Q: What does ML-r2SCAN+rVV10 give for CuSn2Pb2 (P4/mbm)?
A: The interband ε2 (1.25 eV) is 51.

Task: estimate the ML-r2SCAN result for Pd6InAs2 (P-62m).
Answer: interband ε2 (1.25 eV) 33

Task: estimate the ML-r2SCAN result for tetragonal NaRh$_2$Sn$_2$ (P4/mbm, No. 127).
Answer: interband ε2 (1.25 eV) 20

Q: What does ML-r2SCAN give for orthorhombic YAu (Pnma, No. 62)?
A: The interband ε2 (1.25 eV) is 29.

Q: What does ML-r2SCAN give for Pd7Au3 (C2/m)?
A: The interband ε2 (1.25 eV) is 31.

Q: What does ML-r2SCAN give for Rh4Li2GaGe (P4/mmm)?
A: The interband ε2 (1.25 eV) is 11.

Task: estimate the ML-r2SCAN result for ZrGe2P6Rh7 (R-3m).
Answer: interband ε2 (1.25 eV) 26

Q: What does ML-r2SCAN give for tetragonal LaZr$_3$Fe$_8$Rh$_8$ (I4/mmm, No. 139)?
A: The interband ε2 (1.25 eV) is 35.

Q: What does ML-r2SCAN give for CuAg2In4 (C2/m)?
A: The interband ε2 (1.25 eV) is 38.

Q: What does ML-r2SCAN give for tetragonal Ca$_3$Fe$_4$Al (P4/mmm, No. 123)?
A: The interband ε2 (1.25 eV) is 24.

Task: estimate the ML-r2SCAN result for cubic IrMn$_4$Pt (F$\bar{4}$3m, No. 216).
Answer: interband ε2 (1.25 eV) 39

Q: What does ML-r2SCAN give for tetragonal Cu$_{15}$Al$_4$Si (P4/mmm, No. 123)?
A: The interband ε2 (1.25 eV) is 4.5.